crystal; space group; theory; IP [eV]
(21-30) Cs6PbSe4 surface; P63mc; ML-r²SCAN+rVV10; 2.52